Within ML-HSE06 with spin–orbit coupling, an In0.5625Al0.3125Ga0.125As/In0.1875Al0.75Ga0.0625As0.8125Sb0.1875 heterostructure on InP(001) (remark: this method failed a lab check) is found to have a valence band discontinuity ΔE_v (positive if higher in In0.5625Al0.3125Ga0.125As) of -0.01 eV.